Machine-learned estimates follow: all values approximate what the named method would give, and none is a calculation or measurement. Some random noise has been added.

The table lists the surrogate r2SCAN relaxed interfacial work of separation for the Pb(001)-on-Si-ended Mo3Si(110) (A15 structure) interface carrying 12.9 Cl atoms per square nanometre (remark: not checked against measurements) as 1.2 J/m².
The surrogate r2SCAN prediction for the work of separation (relaxed, with the impurity staying on whichever surface gives the lower energy) of the Cu(111)/WO3(010) (monoclinic tungsten trioxide structure) stack with 3.6 atoms/nm² of Cl between the layers (remark: not checked against measurements) is 0.46 J/m2.
This section concerns an interface holding H at a dose of 1.1e15 cm^-2 between Sb(0001) and TiSi(210) (FeB structure) (remark: this method has passed no lab check, and failed one on pairs that react), whose interfacial work of separation in surrogate r2SCAN+rVV10 is about 0.6 J/m2.
Checked the surrogate r2SCAN+rVV10 separation energy per unit area (after relaxation, impurity kept on the side that minimizes the energy) for Cu(001) bonded to TiN(001) (rock salt structure) with 0.15 ML of B in between (remark: this method has passed no lab check, and failed one on pairs that react) and got about 2.39 J/m².
If you need the relaxed work of separation for the Cu(001)-on-pseudobrookite-type Ta3N5(110) interface carrying S at a coverage of 0.65 ML (remark: this method failed its lab check), surrogate r2SCAN+rVV10 gives 0.76 J/m2.
For the interfacial work of separation (both surfaces relaxed, impurity retained by the one that binds it more strongly) for the Cu(111)/CaO(001) (rock salt structure) junction incorporating 11.3 atoms of Cl per square nanometre (remark: this method failed a lab check: a work of adhesion's change between two substrates), the surrogate r2SCAN+rVV10 value is about 0.5 J/m².
Using surrogate r2SCAN, we find that the relaxed interfacial work of separation for Au(111) deposited over S impurities at 4.3e14 cm⁻² on LiTaO3(10-10) (lithium niobate structure) (remark: not checked against measurements) is 0.1 J/m2.
We consider Pt3Sn(111) on litharge-type PbO(001) with S impurities at 1.1e15 cm⁻² where the two meet (remark: this method failed a lab check: a work of adhesion's change between two substrates), for which the surrogate r2SCAN+rVV10 relaxed work of adhesion is about 0.5 J/m².
If you need the relaxed separation work (lower of the values for leaving the impurity on the film or on the substrate) for the CuPd(110)/rutile-type GeO2(110) boundary decorated with F at an areal density of 13.1 nm^-2 (remark: this method failed a lab check: a work of adhesion's change between two substrates), surrogate r2SCAN+rVV10 gives about 1.3 J/m2.
In the surrogate r2SCAN+rVV10 description of the Pb(111)/Ti-ended Ti5Si3(10-11) (Mn5Si3 structure) junction incorporating 1.1e15 H atoms per square centimetre (remark: this method has passed no lab check, and failed one on pairs that react), the separation energy per unit area (after relaxation, impurity kept on the side that minimizes the energy) is 0.9 J/m².
Density functional theory with surrogate r2SCAN+rVV10 puts the relaxed film-substrate work of separation for an interface holding 1.2e15 S atoms per square centimetre between Ta(110) and orthorhombic perovskite-type YAlO3(100) (remark: this method failed a lab check: a work of adhesion's change between two substrates) at 0.51 J/m².
